Rough figures, taken from calculations and perturbed at random

Q: What does approximate HSE06 give for As substituting for Te next to As substituting for Te in zinc-blende CdTe [F-43m]?
A: The binding energy with the Fermi level at mid-gap is -0.34 eV.

Task: estimate the approximate HSE06 result for La on Zr's site next to N on O's site in monoclinic ZrO2.
Answer: binding energy of the pair in charge state +3 1.33 eV

Q: What does approximate HSE06 give for a complex of interstitial F and a F_i interstitial in 4H-SiC [P63mc] (remark: the host may rearrange around F_i–F_i(+2))?
A: The binding energy for F_i(+1) + F_i(+1) → F_i–F_i(+2) is 1.06 eV.

Task: estimate the approximate HSE06 result for a nearest-neighbor pair of oxygen in place of one nitrogen atom and a fluorine atom occupying a nitrogen site in wurtzite GaN [P63mc].
Answer: binding energy (positive if they attract) (F_N(+2) + O_N(+1) → F_N–O_N(+3)) -0.99 eV

Q: What does approximate HSE06 give for the Y_La-V_La pair in hexagonal La2O3 (remark: the host may rearrange around Y_La–v_La(-1); the host may rearrange around v_La(-1))?
A: The binding energy (positive if they attract) (Y_La(0) + v_La(-1) → Y_La–v_La(-1)) is 0.19 eV.

Q: What does approximate HSE06 give for an Al_Y substitution beside Al substituting for Y in bixbyite Y2O3?
A: The binding energy in the neutral charge state is -0.45 eV.

Q: What does approximate HSE06 give for an In atom occupying a Hf site next to a Lu_Hf substitution in monoclinic HfO2 [P21/c]?
A: The Fermi-level-dependent binding energy at the conduction band's bottom is -0.25 eV.

Q: What does approximate HSE06 give for a complex of the F_i defect and Au on the Si sublattice at nearest-neighbour separation in diamond cubic Si [Fd-3m]?
A: The pair binding energy (Au_Si(-1) + F_i(+1) → Au_Si–F_i(0)) is 0.69 eV.

Task: estimate the approximate HSE06 result for the H_i defect adjacent to the Cu_Ga substitutional defect in zinc-blende GaAs [F-43m].
Answer: binding energy (positive if they attract) (Fermi level at the conduction band's bottom) 0.72 eV

Q: What does approximate HSE06 give for a fluorine interstitial paired with a F_i interstitial in fluorite CaF2 (remark: the host may rearrange around F_i(+1))?
A: The binding energy (positive if they attract) (F_i(0) + F_i(+1) → F_i–F_i(+1)) is 0.48 eV.

Q: What does approximate HSE06 give for the Al-on-Si substitution and Al occupying one Si site on neighbouring sites in hafnon, HfSiO4 (remark: the host may rearrange around Al_Si–Al_Si(+2))?
A: The binding energy (positive if they attract) (Fermi level at the valence band's top) is 0.96 eV.

Q: What does approximate HSE06 give for the F interstitial directly beside Ge at a site normally held by In in bixbyite In2O3 (remark: Ge_In–F_i can rearrange into a lower defect; F_i can rearrange into a lower defect)?
A: The binding energy (positive if they attract) (Ge_In(+1) + F_i(-1) → Ge_In–F_i(0)) is 0.5 eV.

Task: estimate the approximate HSE06 result for the nearest-neighbour pair of N at a site normally held by Ge and C at a site normally held by Ge in germanium.
Answer: complex binding energy for total charge 0 0.62 eV

Q: What does approximate HSE06 give for a complex of an empty O lattice site and a vacant O site at nearest-neighbour separation in rutile TiO2 (remark: sensitive to the host's soft mode; v_O–v_O(+4) may not be converged)?
A: The binding energy with the Fermi level at mid-gap is 0.27 eV.

Q: What does approximate HSE06 give for Ga on Hf's site next to Sc on Hf's site in HfZrO4 [Pc] (an ordered alloy) (remark: the host may rearrange around Ga_Hf–Sc_Hf(0))?
A: The binding energy (positive if they attract) (Ga_Hf(0) + Sc_Hf(0) → Ga_Hf–Sc_Hf(0)) is 1.28 eV.

Task: estimate the approximate HSE06 result for the Hf-on-Ga substitution adjacent to the C-on-O substitution in β-Ga2O3 (remark: C_O–Hf_Ga(+5) may not be converged; the host may rearrange around C_O–Hf_Ga(+5)).
Answer: stabilization energy of the pair in C_O(+4) + Hf_Ga(+1) → C_O–Hf_Ga(+5) -2.4 eV

Task: estimate the approximate HSE06 result for W at a site normally held by Mo in the first coordination shell of O at a site normally held by S in bulk 2H-MoS2.
Answer: binding energy (positive if they attract) (between neutral defects) -0.46 eV

Q: What does approximate HSE06 give for the Ca_Al-Hf_Al complex in wurtzite AlN?
A: The binding energy with pair and constituents neutral is 4.66 eV.

Q: What does approximate HSE06 give for the first-neighbour pair formed by interstitial H and the Si vacancy in zinc-blende SiGe [F-43m] (an ordered alloy)?
A: The binding energy of the complex formed via v_Si(-1) + H_i(+1) → v_Si–H_i(0) is 1.57 eV.

Q: What does approximate HSE06 give for the Se_P-Se_P pair in zinc-blende InP?
A: The reaction energy gain for Se_P(+1) + Se_P(+1) → Se_P–Se_P(+2) is -0.28 eV.

Task: estimate the approximate HSE06 result for N on the O sublattice as a nearest neighbour of N substituting for O in orthorhombic Si2N2O.
Answer: binding energy associated with N_O(-1) + N_O(-1) → N_O–N_O(-2) -0.5 eV

Q: What does approximate HSE06 give for Ga on Al's site next to Mg on Al's site in θ-Al2O3?
A: The binding energy evaluated at mid-gap is 0.19 eV.

Task: estimate the approximate HSE06 result for substitutional S on the O sublattice paired with a H atom at an interstitial site in wurtzite ZnO [P63mc].
Answer: binding energy in the neutral charge state -0.24 eV

Task: estimate the approximate HSE06 result for a P_Si substitution beside F substituting for O in zircon, ZrSiO4.
Answer: binding energy (positive if they attract) (between neutral defects) 2.78 eV

Task: estimate the approximate HSE06 result for F on O's site next to Sn on Ga's site in crystalline InGaZnO4, with Ga and Zn ordered in rows.
Answer: binding energy (positive if they attract) (Fermi level at the valence band's top) -0.83 eV

Task: estimate the approximate HSE06 result for the first-neighbour pair formed by Ta at a site normally held by Sn and the Sn vacancy in rutile SnO2 (remark: Ta_Sn–v_Sn can rearrange into a lower defect; v_Sn(-4) may not be converged; v_Sn can rearrange into a lower defect).
Answer: complex binding energy with E_F at the conduction band's bottom 3.19 eV

Task: estimate the approximate HSE06 result for N occupying one P site adjacent to N substituting for P in zinc-blende GaP [F-43m].
Answer: binding energy with the Fermi level at the conduction band's bottom 0.16 eV

Task: estimate the approximate HSE06 result for Mg at a site normally held by Si directly beside N on the O sublattice in α-quartz SiO2 (remark: Mg_Si–N_O can rearrange into a lower defect).
Answer: complex binding energy, Mg_Si(-1) + N_O(0) → Mg_Si–N_O(-1) 1.67 eV

Q: What does approximate HSE06 give for interstitial H and a vacancy left by a missing O atom side by side in α-quartz GeO2 (remark: the host may rearrange around H_i(-1))?
A: The binding energy with the Fermi level at the conduction band's bottom is 0.05 eV.